Task: estimate the ML-r²SCAN result for Li2Mg2Cd3Ga4Te12 (P-1).
Answer: predicted bandgap energy 1.68 eV

Task: estimate the ML-r2SCAN+rVV10 result for PtF4(100) with a Mn2Au(001) overlayer (remark: this method failed a lab check).
Answer: work of separation 4.58 J/m^2